Predictions of a model fitted to DFT for real and hypothetical materials (not first-principles results)

Cmcm ZrGe2(010) on P-4m2 Ga2AsP(100) [zincblende (110)] by ML-r2SCAN+rVV10 (remark: this method failed a lab check) → work of interfacial separation 1.84 J/m^2
Sc₃Ag₆Sb₃Te₄S₈ (#10) by ML-r2SCAN meta-GGA → hole effective mass m_h* 0.44 m_0